Learned estimates of DFT results for real and hypothetical materials (not simulated directly)

Crystal	Symmetry	System	Theory	Remark	Transition level above valence band (0/-1) [eV]
La$_{2}$Tl$_{2}$Si$_{2}$SeS$_{7}$	P$\bar{1}$, #2	vacant Tl site	ML-HSE06	further charges may be stable	0.40